Task: estimate the ML-r2SCAN result for melt-quenched amorphous yttrium silicon aluminum oxide (Y0.57Si0.28Al0.15O1.64) (remark: a learned potential made the glass).
Answer: predicted gap with tail states 4.47 eV

Task: estimate the ML-r²SCAN with HSE06's shift result for melt-quenched amorphous aluminum yttrium hafnium oxide (Al0.56Y0.27Hf0.17O1.585) (remark: a learned potential made the glass; this method failed a lab check).
Answer: predicted Tauc gap 5.83 eV

Q: What does ML-r2SCAN give for Sc and Cd on each other's sites in Sc6AlCd2BiO7 (C2/m) (charge: 0)?
A: The energy to exchange two nearby atoms is 3.27 eV.

Q: What does ML-r2SCAN give for CrVTi (Imma, No. 74)?
A: The formation energy is 0.08 eV/atom.

Q: What does ML-r2SCAN give for Nd2CuGa3 (Imm2)?
A: The resistivity at 300 K is 57 μΩ cm.

Task: estimate the ML-HSE06 result for a (11-20)-oriented ordered In0.25Al0.75Sb0.25As0.75 surface (R3m, No. 160) (from the bulk band edges).
Answer: ionization potential 5.14 eV

Q: What does ML-r²SCAN+rVV10 give for BL YAgAs2Se6 (remark: this method failed a lab check)?
A: The work of separation is 0.274 J/m².

Task: estimate the ML-r²SCAN+rVV10 result for Ag2BaGeSe2S2 (P3m1, No. 156) (evaluated at temperature T = 300 K).
Answer: isotopically pure lattice thermal conductivity 0.53 W/(m K)

Task: estimate the ML-r²SCAN+rVV10 with HSE06 band edges result for 1L-WSSe (Se side down) in contact with NbN (100) (remark: this method failed a lab check).
Answer: electron barrier 0.35 eV

Task: estimate the ML-r2SCAN result for amorphous Hf64Te36 oxide (remark: a learned potential made the glass).
Answer: static dielectric constant 17.5

Task: estimate the ML-r2SCAN result for Sc5As2Se4 (C2/m, No. 12).
Answer: resistivity at 300 K 28.2 μΩ cm

Task: estimate the ML-r2SCAN result for Na3MgSiO7P (P2_1/m, No. 11).
Answer: electronic permittivity 2.39

Q: What does ML-r2SCAN give for an IrNb/amorphous HfSiO4 gate stack (remark: a learned potential made the glass; this method failed a lab check)?
A: The effective work function is 4.25 eV.

Task: estimate the ML-r2SCAN result for ordered Mg0.25Cd0.75O (P-43m, No. 215) (remark: without LO-TO splitting).
Answer: highest zone-center phonon 523 cm-1

Task: estimate the ML-r2SCAN result for Y2Li (P4/nmm, No. 129).
Answer: formation energy 0.05 eV/atom

Q: What does an ML model of a learned potential give for melt-quenched amorphous Se-Ge-Te-Sb-Si (21 at.% Ge, 19 at.% Te, 18 at.% Sb and 16 at.% Si, balance Se)?
A: The density is 4.59 g/cm³.

Q: What does ML-r2SCAN give for β-Ga2O3 (-201) contacted by Ti2Pd?
A: The interface energy is -3.17 J/m².

Q: What does ML-r2SCAN give for a (100)-oriented Rh2Sc7O2 surface (Imm2, No. 44)?
A: The surface energy is 1.41 J/m2.

Task: estimate the ML-r²SCAN+rVV10 result for the HfN (110)/Ru (0001) interface (remark: this method failed a lab check).
Answer: work of separation 4.23 J/m²

Task: estimate the ML-r2SCAN result for Hg2LiK3F9 (P-3m1, No. 164).
Answer: formation energy -2.32 eV/atom

Task: estimate the ML-r²SCAN with HSE06's shift result for amorphous Sb14As14Se48Te24 (remark: a learned potential made the glass; this method failed a lab check).
Answer: predicted Tauc gap 0.99 eV

Q: What does ML-r²SCAN+rVV10 give for amorphous Zr52La32Si10Hf6 oxynitride with 25% N (remark: a learned potential made the glass)?
A: The formation energy is -3.11 eV/atom.

Task: estimate the ML-r²SCAN+rVV10 result for Hf5Si3 (10-10) deposited on Dy2O3 (110) (remark: this method failed a lab check).
Answer: work of separation 2.20 J/m²

Q: What does ML-r2SCAN give for the Po–Ga antisite pair in GaMnPo2 (P2_1/m, No. 11) (charge: 0)?
A: The energy to exchange two nearby atoms is 1.57 eV.